At the ML-r²SCAN level, the (1-11) surface of C18H15N5O [P-1] (from the bulk band edges) shows a valence band maximum below the vacuum level of 5.46 eV. According to ML-HSE06, the (101) surface of Hg2VO2F3 [Pnma] (from the bulk band edges) has a valence band maximum below the vacuum level of 7.73 eV. According to ML-HSE06, a (110)-oriented NpCeRb2S6 surface [Fm-3m] (from the bulk band edges) has a valence band maximum below the vacuum level of 6.02 eV. At the ML-HSE06 level, a (132)-oriented Mn3ScLiSiSe7 surface [I-4] (from the bulk band edges) shows a valence band maximum below the vacuum level of 6.80 eV. According to ML-r2SCAN+rVV10, a (103)-oriented Ge2OS surface [P21/m] (from the bulk band edges) has a valence band maximum below the vacuum level of 5.19 eV. According to ML-HSE06, a (110)-oriented InRbCs2F6 surface [Fm-3m] (from the bulk band edges) has a valence band maximum below the vacuum level of 9.23 eV. According to ML-HSE06, the (001) surface of NaTmZnWO6 [P21] (from the bulk band edges) (remark: 4f levels left out) has a valence band maximum below the vacuum level of 6.52 eV. According to ML-HSE06, the (102) surface of Au4MoO5 [I-4] (from the bulk band edges) has a valence band maximum below the vacuum level of 6.47 eV. According to ML-HSE06, a (010)-oriented ordered In0.5Ga0.5S surface [Pmn21] (from the bulk band edges) has a valence band maximum below the vacuum level of 6.50 eV. According to ML-HSE06, a (21-34)-oriented RbInC2O6 surface [R-3] (from the bulk band edges) has a valence band maximum below the vacuum level of 7.68 eV. According to ML-HSE06, a (001)-oriented SnLi2BaSe4 surface [I222] (from the bulk band edges) has a valence band maximum below the vacuum level of 5.38 eV. According to ML-HSE06, a (12-2)-oriented Si14H48C7N6O3 surface [P-1] (from the bulk band edges) has a valence band maximum below the vacuum level of 6.00 eV.